{"formula": "Sr3PO2N2H", "sg": "Pnma", "xc": "ML-r²SCAN", "predicted energy band gap [eV]": 3.70}
{"formula": "Al4GaIn", "sg": "F-43m", "xc": "ML-r²SCAN", "predicted energy band gap [eV]": 0.00}